Machine-learning estimates for possibly hypothetical materials (not calculations).

ML-r²SCAN run on Zn3GaRhO6 [P1, no. 1] finished: shear modulus = 57 GPa
ML-r²SCAN run on LuWO4I [P-1, no. 2] finished: predicted band gap = 2.07 eV